a-Hf<sub>0.7</sub>Zr<sub>0.3</sub>O<sub>1.45</sub>N<sub>0.36</sub>/SiGe interface
functional: ML-r2SCAN with hybrid band edges
remark: a learned potential made the glass; this method failed a lab check
conduction band offset (Hf<sub>0.7</sub>Zr<sub>0.3</sub>O<sub>1.45</sub>N<sub>0.36</sub> minus SiGe): 1.40 eV